Surrogate-model predictions

film of SrZrN2 (10-14) on BAs (100) by ML-r²SCAN+rVV10 => work of separation 2.8 J/m²
P-3m1 La2O3(01-11) on I41/a CaWO4(001) by ML-r²SCAN+rVV10 => work of separation 1.1 J/m²